Approximate values from a learned model for known or invented materials (not calculations)

With ML-r2SCAN, we obtain for La2BO2 in C2/m a Drude plasma frequency of 2.1 eV.
With ML-r2SCAN, we obtain for Ti5GaSn2 in I4/mcm a Drude plasma frequency of 2.2 eV.
Calculations on Ge3Pt in P21/c with ML-r2SCAN yield a Drude plasma frequency of 3.6 eV.
Calculations on NbNiSn2Pd3 in I-43m with ML-r2SCAN yield a Drude plasma frequency of 2.8 eV.
With ML-r2SCAN, we obtain for NaPtTeO6 in P4mm a Drude plasma frequency of 1.2 eV.
Calculations on NiPt3Ga4 in Pmmm with ML-r2SCAN yield a Drude plasma frequency of 6.5 eV.
With ML-r2SCAN, we obtain for Ca3Pt4 in Cmcm a Drude plasma frequency of 2.9 eV.
Calculations on Ni6MnAl5 in P42/nmc with ML-r2SCAN yield a Drude plasma frequency of 5.5 eV.
Calculations on PtBe4Al in F-43m with ML-r2SCAN yield a Drude plasma frequency of 4.8 eV.
With ML-r2SCAN, we obtain for Zr2MnRh in P4/mmm a Drude plasma frequency of 4.0 eV.
Calculations on B2Pd5 in P63/mmc with ML-r2SCAN, from the Fermi surface yield an average Drude plasma frequency of 4.4 eV.
With ML-r2SCAN, we obtain for MnZnGa in P4/nmm a Drude plasma frequency of 5.2 eV.
Calculations on Mg2Ag in I4/mcm with an ML model of the bands' velocities (r2SCAN, with PBEsol's spin-orbit correction) yield a r2SCAN plasma frequency of 6.5 eV.
Calculations on MgZr3P4 in P2/m with ML-r2SCAN yield a Drude plasma frequency of 4.2 eV.
Calculations on Mn5Au in P4/mmm with ML-r2SCAN yield a Drude plasma frequency of 4.2 eV.
Calculations on Co4Ge3As9 in Cm with ML-r2SCAN yield a Drude plasma frequency of 1.8 eV.
With ML-r2SCAN, we obtain for Li5Cu4 in P-3m1 a Drude plasma frequency of 6.1 eV.
Calculations on La2NbCo6B18 in Immm with ML-r2SCAN yield a Drude plasma frequency of 2.5 eV.
With ML-r2SCAN, we obtain for Dy3Si3Pd2Rh in I41md a Drude plasma frequency of 3.3 eV.
With ML-r2SCAN, we obtain for Dy2Pt4Al3Mg in P-4m2 a Drude plasma frequency of 4.4 eV.
With ML-r2SCAN, we obtain for MgHf in P-3m1 a Drude plasma frequency of 3.6 eV.
With ML-r2SCAN, we obtain for AgAu2Bi2 in Cmmm a Drude plasma frequency of 6.4 eV.
With ML-r2SCAN, we obtain for La5Ni2Sn in I4/mcm a Drude plasma frequency of 2.2 eV.
Calculations on Ca3BiNSe in P21/m with ML-r2SCAN+rVV10 yield a Drude plasma frequency of 2.2 eV.